Output of a DFT surrogate for materials that may not exist

ML-HSE run on LiBiGeO4 [#146] finished: predicted band-gap energy = 4.82 eV